# A fitted model's guesses (not simulated directly)

Calculations on Rb₆MgH₈ [Fm3̄m] with ML-r2SCAN yield a band gap E_g neglecting spin-orbit coupling (r2SCAN) of 3.0 eV.

With ML-r2SCAN, we obtain for a (101̄3)-oriented BaPrZn₇Fe₆Ir₉ surface [P3̄m1] an isotropic surface stress f (tensile positive) of 1.5 N/m.

Calculations on Li₂CaMn₂O₆ [C222₁] with ML-r2SCAN yield an energy by which FM order is favored over the best competing order of -18 meV per magnetic atom.

Calculations on Be₁₉CrTe₂₀ [P1] with ML-r2SCAN+U yield an elastic modulus (E) of 88 GPa.

Calculations on Rb₂ZnPtF₆ [Fm3̄m] with ML-r2SCAN shifted to the HSE06 gap yield an ideal solar cell efficiency η (thickness L = 0.5 μm, direct absorption) of 1 %.

With ML-r2SCAN+U, we obtain for DyTa6CrCu3WO24 [P-1] a Θ_D from the first moment of the phonon DOS of 703 K.

Calculations on VRhBSi [F4̄3m] with ML-r2SCAN yield a longitudinal elastic wave velocity (v_l) of 7.3 km/s.

Calculations on HgIn2Te4 [I-4] with ML-r2SCAN+rVV10 and r2SCAN yield a maximum e_31,f of a clamped film of 0.23 C/m2.